{"compound": "P6/mmm ZrB2 (0001) grown on P63/m Si3N4 (10-10), coincidence cell 2", "method": "ML-r²SCAN+rVV10", "remark": "this method failed a lab check", "work of separation [J m⁻²]": 3.79}
{"compound": "4H SiC (0001)B grown on Fd-3m Ge (111), coincidence cell 2", "method": "ML-r²SCAN+rVV10", "remark": "this method failed a lab check", "work of separation [J m⁻²]": 2.89}